Machine-learning estimates, not calculations

YOF(0001) covered by fcc Co(100) | estimated r²SCAN+rVV10 (remark: this method failed a lab check: work of separation) | work of interfacial separation: 0.43 J/m2
Ca₃GeO(121) covered by Y₂BiO₂(101) | estimated r²SCAN+rVV10 (remark: this method failed a lab check: work of separation) | work of interfacial separation: 1.51 J/m2